Values estimated by a neural network for real and hypothetical materials (not calculations)

With ML-r²SCAN, we obtain for Ca5Sb3F (I4/mcm) an estimated aV (lowest direct gap) of 1.1 eV.
Calculations on MgFeZn₁₁ (C2/m) with ML-r²SCAN yield an electronic density of states N(EF) with SO coupling of 0.30 per eV per atom.
With ML-r²SCAN, we obtain for Mn₁₁Pd₂₁ (Pmmm) a small-sphere absorption in water over the 700–1350 nm range of 4.5 μm²/μm³.
With ML-r²SCAN, we obtain for Sn₂Pd₂Pt₂As₃ (Pma2) a stiffness matrix element C11 of 185 GPa.
With ML-r²SCAN, we obtain for GaHf₃Ir₁₂ (P4/mmm) an imaginary dielectric function ε2 (interband only) at 1.25 eV of 40.
Calculations on Ca₂CuPdSb₂ (P6̄m2) with ML-r²SCAN yield a largest principal plasma frequency of 4.5 eV.
With ML-r²SCAN, we obtain for Mg₂In₂Al (C2/c) an imaginary dielectric function ε2 (interband only) at 5 eV of 1.2.
Calculations on Mg₆Rh₂Ni (P3̄m1) with ML-r²SCAN yield a small-sphere absorption in water over the 700–1350 nm range of 5.5 μm²/μm³.
Calculations on V₆PdIn (Pm3̄) with ML-r²SCAN yield a density ρ of 7.5 g/cm3.
Calculations on LiMg₂AlZn₂S₆ (I4̄2m) (temp. 300 K) with ML-r²SCAN yield a wave-like tunneling share of κL in percent of 2.
Calculations on TiNi₄Al₃ (R3̄m) with ML-r²SCAN yield a ρ0λ product of 13 ×10⁻¹⁶ Ω m².
With ML-r²SCAN, we obtain for Ru₂ZrGe (Fm3̄m) (temp. 300 K) a thermal diffusivity α (lattice only) of 7 mm²/s.
Calculations on CoAl2C2 (P2) with ML-r²SCAN yield a Debye-averaged speed of sound of 5.1 km/s.
With ML-r²SCAN, we obtain for Cs₄Rb₂ScGaF₁₂ (R3̄m) a r²SCAN energy gap without spin-orbit interaction of 7.0 eV.
With ML-r2SCAN+rVV10, we obtain for a film of cubic zirconium nitride (100) on monoclinic zirconia(110) a shortest interfacial contact distance of 2.1 Å.
Calculations on YPt3 on GaN(0001) with ML-r2SCAN with HSE06 band edges (remark: this method failed a lab check) yield a hole Schottky barrier of 1.8 eV.
With ML-r2SCAN+rVV10, we obtain for Ba₄Sr₂Bi₆Pb₃O₁₈ (P3̄) an in-plane (ab) electron effective mass of 0.7 m_0.
With ML-r²SCAN, we obtain for Zn₉GeS₁₀ (C222₁) a phonon free energy Fph(298 K) of -9 meV per atom.
Calculations on Ba4Sr8Sb4As2O3 (I4/mmm) with ML-r2SCAN+rVV10 shifted to the HSE06 gap yield a direct-transition absorption coefficient α(589 nm) of 8 per μm.
With ML-r²SCAN, we obtain for BaNiAl2 (Cmcm) an imaginary dielectric function ε2 (interband only) at 1 eV of 26.
With ML-r2SCAN+U, we obtain for Zn₃FeSbO₇ (I4mm) a bulk modulus of 156 GPa.
Calculations on Pr2O2Te (I4/mmm) (at 300 K) with ML-r²SCAN yield a wave-like tunneling share of κL in percent of 1.
With ML-r²SCAN, we obtain for Hf₆FeNi (I4/mmm) a ρ0λ product of 16 ×10⁻¹⁶ Ω m².
With ML-r²SCAN, we obtain for Ag₂CrTe₃ (Immm) a density ρ of 7.4 g/cm3.